Machine-learning estimates, not calculations

{"formula": "h-boron nitride", "case": "defect pair of vanadium at an interstitial site and boron-site aluminum", "xc": "estimated HSE06", "complex binding energy (isolated defects minus complex) for Fermi energy at the conduction band edge [eV]": 2.14}
{"formula": "argutite (GeO2)", "case": "nearest-neighbour pair of Be at a site normally held by Ge and the O monovacancy", "xc": "ML-HSE06", "defect-pair binding energy for Be_Ge(-1) + v_O(+2) → Be_Ge–v_O(+1) [eV]": 2}
{"formula": "wurtzite GaN", "case": "vacancy of N next to interstitial Ga", "xc": "surrogate HSE06", "binding energy of the 0 complex [eV]": 3.38}
{"formula": "rhombohedral LaAlO3", "sg": "R-3c", "case": "sulfur in place of one oxygen atom beside indium in place of one lanthanum atom", "xc": "estimated HSE06", "binding energy (positive if they attract) (In_La(0) + S_O(+2) → In_La–S_O(+2)) [eV]": 0.71}